crystal & space group & theory & vibrational free energy (298 K) [meV/atom] \\
\hline
AlMnV & No. 107 & ML-r2SCAN meta-GGA & 11 \\
LiSiTeO3F3 & P21/c & ML-r²SCAN+rVV10 & 49 \\
MnTe$_{4}$Zn$_{3}$ & No. 164 & ML-r2SCAN meta-GGA & -52 \\
O$_{12}$UY$_{6}$ & No. 148 & ML-r2SCAN meta-GGA & 32 \\